Crystal; Space group; Method; Linear birefringence
RbBePO4 (rubidium beryllium phosphate); Pna21; ML-HSE06 hybrid DFT; 0.008
Ho4 I1 Na5 O16 Si4; I-4; ML-r2SCAN meta-GGA; 0.011
Al3 Bi3 O11 S1; P2; ML-HSE06 hybrid DFT; 0.080
O7 Ra2 Sr1 Ti2; P1; ML-HSE06 hybrid DFT; 0.100
Cl2 O2 Sr3; P21/c; ML-r2SCAN meta-GGA; 0.019
As1 Be1 K1; P-6m2; ML-r2SCAN meta-GGA; 0.694
Ga1 N4 P1 Zn2; Pmn21; ML-r2SCAN meta-GGA; 0.066
Ba2Ca3O5; P-3m1; ML-r2SCAN meta-GGA; 0.009